crystal	symmetry	case	functional	site-exchange energy for two neighboring atoms [eV]
intermetallic NbRu3	Pm-3m	Nb_Ru–Ru_Nb double antisite, charge: 0	ML-DFT-r2SCAN	0.99
calcium copper nickel arsenide Ca4CuNi7As8	I4/mmm	As_Ni–Ni_As double antisite, charge: 0	ML-DFT-r2SCAN	1.85
SrAcAl3Se7	Cmm2	Ac and Sr on each other's sites, charge: 0	ML-DFT-r2SCAN	0.15
magnesium mercury cadmium telluride MgHg2CdTe4	I-42m	Hg_Mg–Mg_Hg double antisite, charge: 0	ML-r2SCAN+rVV10	-0.02
intermetallic Sc3RhMg5	P-62m	Mg_Rh–Rh_Mg double antisite, charge: 0	ML-DFT-r2SCAN	0.83
Ca4SiGe3Ir3Au5	P2/m	Si_Ge–Ge_Si double antisite, charge: 0	ML-DFT-r2SCAN	-0.03
lead tin telluride Pb3SnTe4	Pm-3m	Pb_Sn–Sn_Pb double antisite, charge: 0	ML-r2SCAN+rVV10	-0.05
nickel chromium selenide NiCr2Se4	C2/m	Cr_Ni–Ni_Cr double antisite, charge: 0	ML-DFT-r2SCAN	0.32
CuSi2BAs4	I-42m	Cu and B on each other's sites, charge: 0	ML-r2SCAN+rVV10	0.71
holmium sulfide Ho7S8	Fm-3m	Ho_S–S_Ho double antisite, charge: 0	ML-DFT-r2SCAN	8.28
LaHf6Al5Ge2	P63/mmc	Al and Hf on each other's sites, charge: 0	ML-DFT-r2SCAN	1.81
rhodium silver antimonide Rh5AgSb3	P63/mcm	Ag_Sb–Sb_Ag double antisite, charge: 0	ML-DFT-r2SCAN	1.17
primitive tetragonal YRh4B4	-	B_Rh–Rh_B double antisite, charge: 0	ML-DFT-r2SCAN	2.40
C4Ge3Si	I4/mmm	Ge_Si–Si_Ge double antisite, charge: 0	ML-DFT-r2SCAN	-0.41
intermetallic Cu2Au3Al2	C2/m	Au_Cu–Cu_Au double antisite, charge: 0	ML-DFT-r2SCAN	0.09
MoGaC	Cmcm	Ga and Mo on each other's sites, charge: 0	ML-DFT-r2SCAN	3.25